ML-r²SCAN+rVV10 gives amorphous Sb48Al8Se27Te17 (remark: a learned potential made the glass) a formation energy per atom of -0.2 eV per atom.
ML-DFT-r2SCAN predicts that the (1 2 1) surface of LaRuZn₂ (Pnma) has an E_vac − EF of 3.5 eV.
ML-r²SCAN with HSE06 band edges predicts that V(O) in BaMg₃(CO₃)₄ (R32) (under the most favorable growth conditions for the defect) (remark: further charges may be stable) has a defect formation energy at mid-gap of 2.3 eV.
ML-r²SCAN+rVV10 with HSE06 band edges gives Sb(Na) in Na₃Mg₂Zn₂Sb₃As₈ (P1) (remark: further charges may be stable) a transition level ε(0/+1) measured from the VBM of 0.8 eV.